Machine-learning estimates, not calculations

Pm-3m Ti3InN(100) on P63/mcm Zr5Si3(10-10) | surrogate r2SCAN+rVV10 | ideal work of separation (W_sep): 3.47 J/m^2
P-3m1 Ba5Nb4O15(0001) on P63/mmc ScAl3C3(0001) | surrogate r2SCAN+rVV10 | ideal work of separation (W_sep): 1.82 J/m^2
tantalum carbide (100) on top of YNi2(100) | surrogate r2SCAN+rVV10 | ideal work of separation (W_sep): 2.93 J/m^2
ZrCoBi(110) on top of KPrS2(10-14) | surrogate r2SCAN+rVV10 | ideal work of separation (W_sep): 0.88 J/m^2